Estimates from a network trained on simulations for materials that may not exist

ML-r2SCAN predicts that Ga3 Nb1 Ti2 [Cmmm, No. 65] has a resistivity times mean free path along best axis of 10 ×10⁻¹⁶ Ω m².
ML-r2SCAN gives Ca3 Si7 Yb5 Zn4 [R3m, No. 160] a resistivity times mean free path along best axis of 32 ×10⁻¹⁶ Ω m².
ML-r2SCAN gives Ba4 Ga10 Ni5 Si5 Y2 [P1, No. 1] a resistivity times mean free path along best axis of 18 ×10⁻¹⁶ Ω m².
ML-r2SCAN predicts that Cr5Mn4Co [P4/mmm] has a resistivity times mean free path along best axis of 13 ×10⁻¹⁶ Ω m².
ML-r2SCAN gives Ge1 Hf1 Sr1 [I4/mmm, No. 139] a resistivity times mean free path along best axis of 20 ×10⁻¹⁶ Ω m².
ML-r2SCAN predicts that Ga2 Rh5 Sn1 [I4/mmm, No. 139] has a resistivity times mean free path along best axis of 14 ×10⁻¹⁶ Ω m².
ML-r2SCAN predicts that Au2 Cu3 Ge4 [Cmce, No. 64] has a resistivity times mean free path along best axis of 12 ×10⁻¹⁶ Ω m².
ML-r2SCAN gives Cr1 Ni3 Si4 Y2 [P$\bar{4}$m2, No. 115] a resistivity times mean free path along best axis of 16 ×10⁻¹⁶ Ω m².
ML-r2SCAN gives Mg3 Rh2 [R$\bar{3}$, No. 148] a resistivity times mean free path along best axis of 19 ×10⁻¹⁶ Ω m².
ML-r2SCAN gives Ba3 Ca12 Mg1 [P4/mmm, No. 123] a resistivity times mean free path along best axis of 31 ×10⁻¹⁶ Ω m².
ML-r2SCAN gives SrCaMgZn [Cm] a resistivity times mean free path along best axis of 15 ×10⁻¹⁶ Ω m².
ML-r2SCAN predicts that Sc3Al8Zn3Ni2Ag8 [P4mm] has a resistivity times mean free path along best axis of 12 ×10⁻¹⁶ Ω m².